Neural-network predictions for possibly hypothetical materials

With ML-HSE06, we obtain for a nitrogen interstitial in tetragonal Mg₂NI (space group I4₁/amd) (remark: further charges may be stable) a trap level Et − Ev (+1/0) of 1.53 eV.
Calculations on an In₀.₃₁₂₅Al₀.₃₁₂₅Ga₀.₃₇₅As/InP heterostructure, strained to GaAs (001) with ML-HSE06 + SOC (remark: this method failed a lab check) yield a band offset CBM(second layer) − CBM(first layer) of -0.19 eV.